A fitted model's guesses for real and hypothetical materials (not first-principles results)

* monolayer MoS2/PtTe2 interface: ML-r2SCAN+rVV10 with HSE06 band edges (remark: this method failed a lab check) electron barrier 0.35 eV
* strontium fluorochloride (P4/nmm), substitutional La on the Sr site, growth conditions most conducive to defect formation: ML-r2SCAN with HSE06 band edges (remark: further charges may be stable) formation energy with Fermi level in mid gap -1.82 eV
* MnSbS3(AsS4) (P21): ML-G0W0 with spin-orbit coupling predicted band gap 1.78 eV
* silicon boron oxynitride glass (Si0.58B0.42O1.534N0.17): ML-r2SCAN with HSE06's shift (remark: a learned potential made the glass; this method failed a lab check) predicted Tauc gap 6.33 eV
* Ba4In2Se2S5 (P4/mbm), Ba and In on each other's sites, charge: 0: ML-r2SCAN+rVV10 energy to exchange two nearby atoms 3.42 eV
* CaYRh2Ga (Pmmn): ML-r²SCAN predicted band gap 0.00 eV
* CsRbSn2Sb2 (0001) surface (P3m1): ML-r2SCAN+rVV10 surface energy 0.38 J/m²
* hafnium titanate (Pnnm), temperature: 300: ML-r²SCAN mean lattice thermal conductivity with one isotope of each element at 300 K by the Boltzmann equation in r2SCAN 5.3 W/(m K)
* M-LiTa3O8(110)/cubic MnS(100) heterojunction: ML-r2SCAN+rVV10 with HSE06 band edges valence offset (film less substrate) -3.40 eV
* La4Al2FeCo3 (P1): ML-r2SCAN, quasi-harmonic to first order mean linear thermal expansion at 300 K by r2SCAN 11.5 10⁻⁶/K
* KRbGa2Br8 (R-3): ML-r2SCAN+rVV10 electron effective mass 0.47 electron masses
* potassium pentafluorobismuthate(III) (P4/mmm): ML-r²SCAN formation energy -2.80 eV per atom